Estimates only: a machine-learned model predicted what each named method would give, and no value below is a calculation or measurement. Some random noise has been added.

Method: ML-estimated HSE06; property: association energy (energy released on pairing, with all species neutral); structure: one Fe atom in place of a host Si atom paired with Se occupying one N site at nearest-neighbour distance in Si3N4; value: 6.03 eV.
ML-estimated HSE06 puts the complex binding energy (sum of the two neutral formation energies minus that of the neutral pair) for the first-neighbour pair formed by an extra W atom between lattice sites and the Pt_i defect in SrTiO3 (I4/mcm) at 1.2 eV.
Method: ML-estimated HSE06; property: pair binding energy (neutral charge states, negative if unbound); structure: the defect formed when the La vacancy captures an extra Au atom between lattice sites in La2O3 (P-3m1); value: 3.8 eV.
Method: ML-estimated HSE06; property: pair stabilization energy (energy saved by combining two neutral defects into a neutral complex); structure: substitutional Si on the O site immediately neighbouring the Ni_i defect in rutile TiO2; value: 1.7 eV.
Within ML-estimated HSE06, the binding energy for the 1NN complex of H on the O sublattice with Pd substituting for Ge in rutile GeO2 (remark: all defects neutral) comes to about 0.9 eV.
Going by ML-estimated HSE06, the binding energy (neutral pair relative to its separate neutral parts, positive if bound) for a pair of adjacent defects in θ-Al2O3 comprising one Pd atom in an interstitial position and Cu at a site normally held by Al should be about 4.51 eV.
ML-estimated HSE06 pair binding energy for an interstitial Li atom directly beside a single Pt interstitial in LaAlO3 (R-3c) (remark: all defects neutral): 1.1 eV.
When the nearest-neighbour pair of B at an interstitial site and one Cl atom in place of a host O atom in ZnO (P63mc) is treated with ML-estimated HSE06, the neutral-pair binding energy (positive when the pair is more stable than its separate neutral parts) is -0.5 eV.
We consider monoclinic ZrO2 containing Bi at a site normally held by O and Cu occupying one Zr site as nearest neighbours, for which the ML-estimated HSE06 pair binding strength (energy by which the neutral pair lies below its separate neutral constituents) is about 5.2 eV.
The ML-estimated HSE06 number for the defect binding energy (pair and separate parts all uncharged, positive means bound) of As at a site normally held by C adjacent to Ga at a site normally held by Si in 3C-SiC is 2.7 eV.
In the case of HfO2 (Pca21) with the Mn_i defect sitting right next to the S_i defect, the neutral-pair binding energy (positive when the pair is more stable than its separate neutral parts) from ML-estimated HSE06 is about 3.6 eV.
Within ML-estimated HSE06, the defect binding energy (pair and separate parts all uncharged, positive means bound) for Sc2O3 containing Bi occupying one O site and the vanadium interstitial as nearest neighbours comes to 2.62 eV.
The ML-estimated HSE06 value of the complex binding energy (sum of the two neutral formation energies minus that of the neutral pair) for 3C-SiC with an extra Hf atom between lattice sites sitting right next to a vacancy left by a missing C atom is 3.8 eV.
Next is Zn at an interstitial site as a nearest neighbour of N occupying one O site in tetragonal SrTiO3, where ML-estimated HSE06 puts the pair binding energy (energy of the isolated neutral defects minus that of the neutral pair) at about 3.2 eV.
